Machine-learning estimates, not calculations

Formula  Symmetry  System  Method  Result
β-Ga2O3  -  nearest-neighbour configuration of substitutional C on the O site and Sr substituting for Ga  surrogate HSE06  binding energy (positive if they attract) (C_O(+2) + Sr_Ga(-1) → C_O–Sr_Ga(+1)) 1.28 eV
diamond cubic Si  Fd-3m  Li_i-N_i complex  ML-predicted HSE06  binding energy of the complex formed via Li_i(+1) + N_i(0) → Li_i–N_i(+1) 0.68 eV
zinc-blende GaP  F-43m  B atom occupying a Ga site next to a Sb atom occupying a Ga site  ML-HSE06  binding energy at E_F = the valence band's top 0.07 eV
wurtzite ZnO  P63mc  nearest-neighbor pair of Ge in place of one Zn atom and a C atom occupying an O site  surrogate HSE06  pair binding energy (C_O(0) + Ge_Zn(+2) → C_O–Ge_Zn(+2)) 0.78 eV
α-Al2O3  -  Ca in place of one Al atom paired with a Hf atom occupying an Al site  ML-estimated HSE06  energy released by the reaction Ca_Al(-1) + Hf_Al(0) → Ca_Al–Hf_Al(-1) 0.3 eV
bixbyite In2O3  -  complex of molybdenum replacing an indium atom and a Li_i interstitial  ML-predicted HSE06  binding energy in the neutral charge state -0.32 eV
diamond (C)  -  1NN complex of the Al_C substitutional defect with Fe at an interstitial site  surrogate HSE06  binding energy (positive if they attract) (Al_C(-1) + Fe_i(+1) → Al_C–Fe_i(0)) 1.72 eV
monoclinic HfO2  -  Lu at a Hf site beside Fe at a Hf site  surrogate HSE06  binding energy (positive if they attract) (Fe_Hf(0) + Lu_Hf(-1) → Fe_Hf–Lu_Hf(-1)) 0.2 eV
zinc-blende GaSb  -  1NN complex of S substituting for Sb with Br substituting for Sb  estimated HSE06  energy gain upon Br_Sb(0) + S_Sb(+1) → Br_Sb–S_Sb(+1) 0.42 eV
cubic InP  F-43m  Li on In's site next to N on P's site  surrogate HSE06  complex binding energy with E_F at the conduction band's bottom 0.32 eV
fluorite CeO2  -  As on Ce's site next to Sc on Ce's site  estimated HSE06  binding energy (positive if they attract) (As_Ce(-1) + Sc_Ce(-1) → As_Ce–Sc_Ce(-2)) 0.22 eV
zircon (ZrSiO4)  -  complex of nickel on the silicon site and a vacant zirconium site  ML-predicted HSE06  binding energy of the complex formed via Ni_Si(0) + v_Zr(-2) → Ni_Si–v_Zr(-2) 1.43 eV
bulk hexagonal BN  -  Cl occupying one N site with F occupying one N site as its nearest neighbour  estimated HSE06  binding energy (positive if they attract) (Cl_N(+1) + F_N(0) → Cl_N–F_N(+1)) 1.54 eV
3C-SiC  -  Hf on Si's site next to Mn on Si's site  ML-HSE06  E_B (neutral) 0.24 eV
crystalline InGaZnO4, with Ga and Zn ordered in rows  -  Be_Ga substitutional defect adjacent to Hf substituting for In  estimated HSE06  binding energy (positive if they attract) (Be_Ga(0) + Hf_In(+1) → Be_Ga–Hf_In(+1)) 0.09 eV
orthorhombic Si2N2O  -  extra, interstitial Na atom beside Mg at a Si site  estimated HSE06  equilibrium binding energy at the conduction band's bottom -0.31 eV
zinc-blende CdTe  F-43m  first-neighbour pair formed by the F-on-Te substitution and Ge on the Cd sublattice  surrogate HSE06  binding energy (positive if they attract) (Fermi level at the conduction band's bottom) 0.88 eV
CuAu-I ordered InGaAs2  P-4m2  substitutional Si on the Ga sublattice paired with interstitial Cu, an ordered alloy  estimated HSE06  binding energy (Fermi level at mid-gap) -0.29 eV
cubic GaAs  -  lanthanum in place of one gallium atom next to an extra, interstitial beryllium atom  surrogate HSE06  binding energy evaluated at mid-gap 0.29 eV
wurtzite AlN  -  Mg_Al substitutional defect paired with the As-on-N substitution at nearest-neighbour distance  ML-estimated HSE06  binding energy (positive if they attract) (Fermi level at the conduction band's bottom) -0.12 eV
alpha-quartz SiO2  P3221  Nb on Si's site next to Zr on Si's site  ML-predicted HSE06  binding energy of the -1 complex 0.62 eV
rutile TiO2  -  B on Ti's site next to a vacancy of Ti  surrogate HSE06  binding energy of the -5 complex 0.23 eV
zinc-blende ZnSe  F-43m  nearest-neighbour pair of the F interstitial and the As-on-Se substitution  ML-predicted HSE06  pair binding energy at total charge -1 0.26 eV
bulk 2H-MoS2  -  B_Mo-Ca_Mo pair  estimated HSE06  complex binding energy with E_F at the conduction band's bottom -0.77 eV